According to ML-r2SCAN, Y2PdAu in P21/m has a plasma frequency ωp of 3.96 eV. According to ML-r2SCAN, GeOs2B2 in I4/mmm, #139 has a plasma frequency ωp of 4.39 eV. According to ML-r2SCAN, TiNb3In2C2 in P3m1, #156 has a plasma frequency ωp of 3.42 eV. According to ML-r2SCAN, Ga8Si in P2221 has a plasma frequency ωp of 8.15 eV.